- Ac$_{2}$TeIrO$_{8}$ (#2): ML-r²SCAN+U CBM effective mass 15 m_0